Ca4Sc2Si2O11 (C2) by ML-r²SCAN → 33 component of the elastic stiffness tensor in Voigt notation 221 GPa
HgCdTe2 (Pm) by ML-r²SCAN+rVV10 and r²SCAN → 33 component of the elastic stiffness tensor in Voigt notation 52 GPa
Mg4AuZn (Amm2) by ML-r²SCAN → 33 component of the elastic stiffness tensor in Voigt notation 87 GPa
La5FeGa2 (Pbam) by ML-r²SCAN → 33 component of the elastic stiffness tensor in Voigt notation 62 GPa
La5SnTe4 (I4/m) by ML-r²SCAN+rVV10 → 33 component of the elastic stiffness tensor in Voigt notation 151 GPa
BaAg2SiO3Se (P1) by ML-r²SCAN+rVV10 → 33 component of the elastic stiffness tensor in Voigt notation 83 GPa
TaW4Mo4 (I4/mmm) by ML-r²SCAN → 33 component of the elastic stiffness tensor in Voigt notation 498 GPa
Sc4CoIn (Immm) by ML-r²SCAN → 33 component of the elastic stiffness tensor in Voigt notation 122 GPa
NiCoGe3 (I4mm) by ML-r²SCAN → 33 component of the elastic stiffness tensor in Voigt notation 250 GPa
Ba2Mg15Ag2 (R-3m) by ML-r²SCAN → 33 component of the elastic stiffness tensor in Voigt notation 65 GPa
CaNi15As2Ir14 (P4/nmm) by ML-r²SCAN → 33 component of the elastic stiffness tensor in Voigt notation 291 GPa
Bi2NbO5 (Immm) by ML-r²SCAN → 33 component of the elastic stiffness tensor in Voigt notation 169 GPa
RaCdS2 (Pm) by ML-r²SCAN+rVV10 and r²SCAN → 33 component of the elastic stiffness tensor in Voigt notation 66 GPa
Ba2La3Al3In4Si3 (Fmmm) by ML-r²SCAN → 33 component of the elastic stiffness tensor in Voigt notation 104 GPa
Be2MgO4 (I4_1/a) by ML-r²SCAN → 33 component of the elastic stiffness tensor in Voigt notation 293 GPa
Sc4AgCu2Zn (R-3m) by ML-r²SCAN → 33 component of the elastic stiffness tensor in Voigt notation 164 GPa
Y2VIr3Si4 (P-4m2) by ML-r²SCAN → 33 component of the elastic stiffness tensor in Voigt notation 243 GPa
HfAuZn4 (P6/mmm) by ML-r²SCAN → 33 component of the elastic stiffness tensor in Voigt notation 179 GPa
AgSi6Ga2 (Immm) by ML-r²SCAN → 33 component of the elastic stiffness tensor in Voigt notation 133 GPa
SrMn2Bi2 (I4/mmm) by ML-r²SCAN+rVV10 → 33 component of the elastic stiffness tensor in Voigt notation 58 GPa
Ta2NbMn (P4/mmm) by ML-r²SCAN → 33 component of the elastic stiffness tensor in Voigt notation 333 GPa
SrPd3B (P4/nmm) by ML-r²SCAN → 33 component of the elastic stiffness tensor in Voigt notation 187 GPa
magnesium chloride (Ibam) by ML-r²SCAN+rVV10 → 33 component of the elastic stiffness tensor in Voigt notation 46 GPa
strontium tetrafluoroborate (C2/m) by ML-r²SCAN+rVV10 → 33 component of the elastic stiffness tensor in Voigt notation 79 GPa